# Approximate values from a learned model for materials that may not exist (not simulated directly)

formula  functional  remark  barrier height for holes going from β-Al1.5Ga0.5O3 to β-Ga2O3 [eV]
β-Al1.5Ga0.5O3/β-Ga2O3 heterostructure on a (−201) β-Al0.25Ga1.75O3 substrate  an ML model of a dielectric-dependent hybrid + SOC  this method failed a lab check  -0.36